Estimates for ideal, clean interfaces

surrogate r2SCAN+rVV10 gives YF$_3$(010) covered by SiB$_3$(010) a work of separation of 0.56 J/m².
surrogate r2SCAN+rVV10 gives Pm-3m BaSnO3(110) on Fm-3m MgO(100) a work of separation of 0.93 J/m².
surrogate r2SCAN+rVV10 predicts that PbS(100) covered by GdInO$_3$(10$\bar{1}$0) has a work of separation of 0.73 J/m².
surrogate r2SCAN+rVV10 gives Imma BaPbO3(100) on Fm-3m MgO(100) a work of separation of 0.87 J/m².